Surrogate-model predictions

Pt3Te4(0001) (R-3m) deposited on ScTe(10-10) (P6_3/mmc) / estimated r²SCAN+rVV10 / interfacial work of separation: 0.41 J/m2
Ta2N(11-2-1) (P-31m) deposited on Nb3Te4(10-10) (P6_3/m) / estimated r²SCAN+rVV10 / interfacial work of separation: 1.83 J/m2
YSi(001) (Cmcm) deposited on RuAl(100) (Pm-3m) / estimated r²SCAN+rVV10 / interfacial work of separation: 4.56 J/m2
Fm-3m Cu(111) on R-3m TlBiS2(10-11) / estimated r²SCAN+rVV10 (remark: this method failed a lab check: work of separation) / interfacial work of separation: 1.29 J/m2
LaPd3(100) (Pm-3m) deposited on MgF2(100) (P4_2/mnm) / estimated r²SCAN+rVV10 (remark: this method failed a lab check: work of separation) / interfacial work of separation: 0.55 J/m2
R-3c Ga2O3(10-11) on Fm-3m NaH(100) / estimated r²SCAN+rVV10 / interfacial work of separation: 0.99 J/m2
HfRu(111) (Pm-3m) deposited on HfTe5(010) (Cmcm) / estimated r²SCAN+rVV10 / interfacial work of separation: 2.1 J/m2
Ag(001) on YF3(111) (β-YF3 structure) / estimated r²SCAN+rVV10 (remark: this method failed a lab check: a work of adhesion's change between two substrates) / interfacial work of separation: 0.48 J/m2